# ML estimates for possibly hypothetical materials

## orthorhombic MgCd2O3(310) (Cmc21, no. 36)
ML-r2SCAN results
specific surface energy: 1.11 J m⁻²

## hexagonal ordered Nb0.75Ta0.25B2 (P6/mmm, no. 191)
ML-r2SCAN results
predicted bandgap: 0.00 eV

## amorphous Al65La35 oxide
an ML model of a learned potential results
volumetric mass density: 4.33 g cm⁻³

## tetragonal LaY2In3(211) (P4/mmm, no. 123)
ML-r2SCAN results
specific surface energy: 0.99 J m⁻²

## monoclinic Sr5ScZn11Au4 (P2, no. 3)
ML-r2SCAN results
incompressibility: 54 GPa

## ZnP2 (P21/c), Nb on P's site
an ML model of the study of a defect (r2SCAN, against HSE06's band edges) results
remark: further charges may be stable
mid-gap defect formation energy in the most favourable chemical-potential limit: 4.11 eV

## tetragonal Ga9N11 (P4/mmm, no. 123)
ML-r2SCAN results
shear modulus μ: 78 GPa

## hexagonal Fe8P (P63/mmc, no. 194), Fe_i migration, path: the easiest
ML-r2SCAN on a learned potential's paths results
migration energy barrier: 0.34 eV

## GeClF (Pnma)
ML-r2SCAN+rVV10 results
predicted bandgap: 3.90 eV

## Pt7Cu on ZnO(10-10)
ML-r2SCAN results
areal energy density of the interface: 1.54 J m⁻²

## monoclinic CaYGaIrO6 (Pc, no. 7)
ML-HSE06 results
predicted bandgap: 1.48 eV

## Al0.9375Ga0.0625Sb/In0.1875Al0.6875Ga0.125As on InP(110)
ML-HSE06 + spin-orbit coupling results
remark: this method failed a lab check
conduction band offset Ec(In0.1875Al0.6875Ga0.125As) − Ec(Al0.9375Ga0.0625Sb): -0.05 eV

## Fm-3m RbF(100) on Pm-3m CsBr(110)
ML-r2SCAN+rVV10 with HSE06 band edges results
valence band offset Ev(RbF) − Ev(CsBr): -1.85 eV

## orthorhombic Mg5SrZn4 (Pmmm, no. 47)
ML-r2SCAN results
incompressibility: 43.3 GPa

## triclinic Ca4ZnSn2GeS8 (P-1, no. 2)
ML-HSE06 results
ε∞: 7.26

## monoclinic Ti2ZnC2(20-1) (C2/m, no. 12)
ML-r2SCAN results
specific surface energy: 1.41 J m⁻²

## monolayer SnS in contact with Ta2Se
ML-r2SCAN+rVV10 results
Wad (unrelaxed): 0.34 J m⁻²

## monolayer h-BN in contact with Sc(10-10)
ML-r2SCAN+rVV10 with HSE06 band edges results
remark: this method failed a lab check
φBn: 1.56 eV

## orthorhombic MgB2C2 (Ibam, no. 72)
ML-r2SCAN results
incompressibility: 159 GPa

## monoclinic Y9Cu3Si3Ge2S23(310) (C2/c, no. 15)
ML-RPBE results
E_ads of CO (RPBE): -0.55 eV

## orthorhombic LaMg2InSn (Cmcm, no. 63)
ML-r2SCAN results
plasma frequency ωp: 3.38 eV

## orthorhombic Rh2S3 (Fdd2, no. 43)
ML-r2SCAN results
heat of formation: -0.56 eV atom⁻¹

## Au3Zn (R2), neutral gold vacancy (V_Au), Au-rich
ML-r2SCAN results
defect formation energy: 0.46 eV

## monoclinic BaInAl (C2/m, no. 12)
ML-r2SCAN results
heat of formation: -0.46 eV atom⁻¹